Provenance: each value below was estimated by a machine-learned model emulating the named method, and none was calculated or measured. Some random noise has been added.

The binding energy (positive if they attract) (between neutral defects) for an interstitial Cu atom paired with O-site Si in rutile O2Ti (P4_2/mnm), according to surrogate DFT-HSE06, is 1.1 eV.
The surrogate DFT-HSE06 number for the association energy for neutral defects (positive means attraction) of a vacancy of Mg next to interstitial B in MgO (Fm-3m) is about 7.01 eV.
The binding energy (positive if they attract) (between neutral defects) that surrogate DFT-HSE06 assigns to an As dopant on a N site complexed with the Cr interstitial in gallium nitride is 0.91 eV.
The complex binding energy (neutral defects, positive = bound) for a Mn-for-Y substitution neighboring the Cl interstitial in cubic Y₂O₃ (Ia3̄), according to surrogate DFT-HSE06, is 2.2 eV.
In the case of the Sc_i–Cl_i pair in 2H-molybdenum disulfide, the pairing energy (positive = bound) for neutral pair from neutral constituents from surrogate DFT-HSE06 is 1.8 eV.
The surrogate DFT-HSE06 result for the binding energy Eb for neutral defects (positive means attraction) of a substitutional beryllium impurity at the aluminum site complexed with an aluminum-site vacancy (Be_Al–V_Al) in θ-aluminum(III) oxide is about 0.3 eV.
Result for the (Ga(Sc) + N(O)) complex in cubic scandium(III) oxide (Ia-3, #206), surrogate DFT-HSE06 level, binding energy (positive if they attract) (between neutral defects): 0.16 eV.
In surrogate DFT-HSE06, the E_bind for neutral defects (positive = bound) associated with Al on Zn's site next to As on Ga's site in InGaZnO4 (P2/m, an ordered alloy) is about 1.0 eV.
In the surrogate DFT-HSE06 description of a vacancy on the Te sublattice next to an adsorbed Ag atom in monolayer MoTe₂, the pair binding energy (neutral charge states, negative if unbound) is 2.8 eV.
For interstitial Na next to interstitial Pt in HfZrO4 (Pc, an ordered alloy), the binding energy of the complex (neutral defects, energy released on pairing) at the surrogate DFT-HSE06 level of theory is about 1.30 eV.
For the complex binding energy (neutral defects, positive if bound) of W on Ti's site next to interstitial Li in tetragonal SrTiO3 (I4/mcm), surrogate DFT-HSE06 yields about 2.4 eV.
System: a vacancy of Ga next to Nb on Ga's site in β-Ga2O3 (C2/m); functional: surrogate DFT-HSE06; E_b for neutral pair from neutral constituents (> 0 is attractive): about 5.54 eV.
